Estimates from a network trained on simulations for possibly hypothetical materials:

We ran ML-HSE06 on Cs2K2RbI5 (space group Immm, No. 71) and found that its formation energy is -1.60 eV/atom.
When the (12-1) surface of Sc4PTeSe2 (space group P2/m) is calculated with ML-r²SCAN, the surface energy is 0.56 J/m2.